# Machine-learning estimates for known or invented materials

1. C14 Laves phase Re2U: ML-DFT-r2SCAN imaginary dielectric function ε2(633 nm) 36
2. GaRhCa (I41md, No. 109): ML-DFT-r2SCAN imaginary dielectric function ε2(633 nm) 16
3. Ni2GeGa (I4/mmm, No. 139): ML-DFT-r2SCAN imaginary dielectric function ε2(633 nm) 20
4. Au28Zn2YCa (P-6m2, No. 187): ML-DFT-r2SCAN imaginary dielectric function ε2(633 nm) 9
5. Ni17Co2GaZn3 (R-3m, No. 166): ML-DFT-r2SCAN imaginary dielectric function ε2(633 nm) 22
6. Au6ZnSi2 (Fmmm): ML-DFT-r2SCAN imaginary dielectric function ε2(633 nm) 19
7. Ga4La3Sr (Amm2, No. 38): ML-DFT-r2SCAN imaginary dielectric function ε2(633 nm) 19
8. V2Sr2PCN (Cc, No. 9): ML-DFT-r2SCAN imaginary dielectric function ε2(633 nm) 10
9. Nb2Ir (I4/mcm, No. 140): ML-DFT-r2SCAN imaginary dielectric function ε2(633 nm) 31
10. TiAl2Te5 (Cmcm, No. 63): ML-r²SCAN+rVV10 imaginary dielectric function ε2(633 nm) 8
11. Ni2ScYAs2 (P-3m1, No. 164): ML-DFT-r2SCAN imaginary dielectric function ε2(633 nm) 15
12. Pd3Zr2Ba (P4/mmm, No. 123): ML-DFT-r2SCAN imaginary dielectric function ε2(633 nm) 13